Rough figures, taken from calculations and perturbed at random.

For the free energy of solute segregation to grain boundaries of H-doped Mo at 600 K, approximate r2SCAN meta-GGA yields about -0.73 eV.
For the Al–F complex (Al_Zn–F_i) in monoclinic IGZO (P2/m, monoclinic, ordered mixed crystal) (remark: F_i can rearrange into a lower defect), the pair binding energy (energy released on pairing) for (Al_Zn–F_i)^0 from Al_Zn^1+ + F_i^1- at the approximate PBE0 level of theory is 0.54 eV.
For the β-Al0.5In0.25Ga1.25O3/β-(AlxGa1−x)2O3 (x = 0.125) heterojunction, coherently strained to (001)-oriented β-Al0.5In0.25Ga1.25O3, the approximate dielectric-dependent hybrid with spin–orbit coupling barrier height for electrons going from the first layer to the second layer is about -0.02 eV.
Estimated conduction-edge offset (insulator relative to the semiconductor) for AlGaAs2 covered by amorphous Hf0.6Al0.4O1.8 (remark: a learned potential made the glass; this method failed its lab check) (approximate r2SCAN with hybrid band edges): 1.4 eV.
For the pair binding energy (energy released on pairing) for neutral pair from neutral constituents for the Ga–vacancy pair (Ga_Si–V_Si) in diamond cubic silicon, the approximate HSE06 hybrid DFT value is 2.0 eV.
According to approximate HSE06 hybrid DFT, the energy at the Ge site in bulk Si0.5Ge0.5 relative to the main interface site for Si0.5Ge0.5 on (110) Si with As substitution for either Ge or Si at the interface (sheet concentration of 1.19×10¹⁴ atoms/cm²) (remark: the alloy is an ordered stand-in) equals about 0.0 eV.
In approximate PBE0, the (2+/1+) double donor level above the valence band associated with the C–Zr complex (C_O–Zr_Si) in quartz (silica) (P3221, trigonal) (remark: C_O–Zr_Si(+2) may not be converged; the host may rearrange around C_O–Zr_Si(+1)) is about 2.73 eV.
The entry for the Ge/Si0.25Ge0.75(001) heterojunction with an interfacial Ge or Si atom replaced by In (sheet concentration of 1.59×10¹⁴ atoms/cm²) (remark: the alloy is an ordered stand-in) records the approximate HSE06 hybrid DFT partition energy ΔE (in Ge − in Si0.25Ge0.75) as about -0.06 eV.
When interstitial Au diffusion in bixbyite yttrium oxide (Ia-3, cubic, q=-1) is treated with approximate r2SCAN meta-GGA, the migration barrier in all three dimensions is 1.63 eV.
Note on the H interstitial at the interface between Si0.75Ge0.25 and the Si(110) substrate (sheet concentration of 1.19×10¹⁴ atoms/cm²) (remark: the alloy is an ordered stand-in): E_seg (from bulk Si) with approximate r2SCAN meta-GGA is about -0.08 eV.
Question: For the As–Si complex (As_B–Si_B) in cubic boron arsenide, what is the pair binding energy (energy released on pairing) for (As_B–Si_B)^3+ from As_B^2+ + Si_B^1+ in approximate r2SCAN meta-GGA? Answer: -1.2 eV.
We consider an oxygen divacancy (V_O–V_O) in monoclinic ordered Hf0.5Zr0.5O2 (Pc, monoclinic, ordered mixed crystal), for which the approximate HSE06 hybrid DFT metastable (2-/3-) triple acceptor level below the conduction band is 0.00 eV.
Entry for the S–Sc complex (S_O–Sc_Hf) in monoclinic hafnium oxide (P21/c, monoclinic) (remark: a level of S_O–Sc_Hf may be missing): approximate HSE06 hybrid DFT metastable (3+/2+) triple donor level below the conduction band = 3.9 eV.
